Rough figures, taken from calculations and perturbed at random

| formula | space group | case | functional | pairing energy for C_O[2-] + Vac_O[2-] -> (C_O-Vac_O)[4-] (positive = bound) [eV] |
|---|---|---|---|---|
| hafnium oxide | Pca2_1, orthorhombic | defect pair of oxygen-site carbon and an oxygen vacancy defect | approximate HSE06 | 0.06 |